Estimates for ideal, clean interfaces

surrogate r²SCAN+rVV10 predicts that a BaI2(101)/Sr3GeO(100) junction has a work of separation (WoS) of 0.8 J m-2.
surrogate r²SCAN+rVV10 predicts that P63/mcm Hf5Si3(10-10) on P6/mmm ZrB2(0001) has a work of separation (WoS) of 5.4 J m-2.
surrogate r²SCAN+rVV10 gives an AlTi4N3(0001)/YH2(110) junction a work of separation (WoS) of 2 J m-2.
surrogate r²SCAN+rVV10 predicts that a SnO2(101)/SnS2(0001) junction has a work of separation (WoS) of 0.2 J m-2.
surrogate r²SCAN+rVV10 gives a ScTaO4(110)/Ca2Ta2O7(110) junction a work of separation (WoS) of 1.1 J m-2.
surrogate r²SCAN+rVV10 gives a Bi(0001)/TiGa3(101) junction a work of separation (WoS) of 1 J m-2.
surrogate r²SCAN+rVV10 predicts that a CaWO4(101)/BAs(110) junction has a work of separation (WoS) of 0.4 J m-2.
surrogate r²SCAN+rVV10 predicts that an Ag3Sn(001)/TaB(010) junction has a work of separation (WoS) of 3.3 J m-2.
surrogate r²SCAN+rVV10 gives Fm-3m ZrN(100) on Pm-3m SrTiO3(110) (remark: this method failed a lab check: work of separation) a work of separation (WoS) of 1.8 J m-2.
surrogate r²SCAN+rVV10 predicts that a TaTe2(20-1)/Ru5Si3(010) junction has a work of separation (WoS) of 1.4 J m-2.
surrogate r²SCAN+rVV10 gives a NdSb(100)/WSi2(001) junction a work of separation (WoS) of 2 J m-2.
surrogate r²SCAN+rVV10 gives a MoGe2(001)/Mo5Si3(101) junction a work of separation (WoS) of 4 J m-2.
surrogate r²SCAN+rVV10 gives a KCuO2(010)/BeO(10-10) junction a work of separation (WoS) of 0.4 J m-2.
surrogate r²SCAN+rVV10 predicts that a PaN(100)/LaVO4(010) junction (remark: this method failed a lab check: work of separation) has a work of separation (WoS) of 2.3 J m-2.
surrogate r²SCAN+rVV10 gives a BaAu2O4(110)/SiO2(101) [I-42d] junction a work of separation (WoS) of 2.4 J m-2.
surrogate r²SCAN+rVV10 predicts that a CuAl(001)/AuBr(001) junction (remark: this method failed a lab check: work of separation) has a work of separation (WoS) of 0.7 J m-2.
surrogate r²SCAN+rVV10 predicts that a CaAg(010)/YPt2(111) junction has a work of separation (WoS) of 2.4 J m-2.
surrogate r²SCAN+rVV10 predicts that an YPt2(111)/Y2C(0001) junction has a work of separation (WoS) of 3.5 J m-2.
surrogate r²SCAN+rVV10 predicts that a KMgH3(110)/CaSnF6(01-12) junction has a work of separation (WoS) of 1 J m-2.
surrogate r²SCAN+rVV10 predicts that a CoAl(110)/MgAl2O4(110) junction (remark: this method failed a lab check: work of separation) has a work of separation (WoS) of 1.4 J m-2.
surrogate r²SCAN+rVV10 predicts that Pmmn RuB2(001) on P42/mnm TiO2(101) (remark: this method failed a lab check: work of separation) has a work of separation (WoS) of 2.2 J m-2.
surrogate r²SCAN+rVV10 gives P63/mmc WB2(0001) on Pnma ZrGe(001) a work of separation (WoS) of 3.9 J m-2.
surrogate r²SCAN+rVV10 gives a Pt3Ge(101)/BaCu2O2(100) junction (remark: this method failed a lab check: work of separation) a work of separation (WoS) of 1.6 J m-2.
surrogate r²SCAN+rVV10 predicts that a Pd5B2(201)/YNi2(111) junction has a work of separation (WoS) of 3.8 J m-2.